Estimated by a model fitted to DFT

Formula	Theory	Remark	Work per unit area to separate the interface into two free surfaces [J/m^2]
P6_222 NbSi2 (10-10)/Im-3 IrSb3 (110)	ML-predicted r²SCAN+rVV10	this method failed a lab check: work of separation	2.7
Fddd TiGe2 (111)/R32 Ni3Se2 (11-20)	ML-predicted r²SCAN+rVV10	-	2.7